Machine-learning estimates, not calculations

MoB (110) covered by Hf (0001) was studied in ML-estimated r2SCAN+rVV10 (remark: this method has passed no lab check, and failed one on pairs that react), where its W_sep equals 4.66 J m-2.

the IrSi (101)/SrGa4 (101) interface was studied in ML-estimated r2SCAN+rVV10, where its W_sep equals 2.07 J m-2.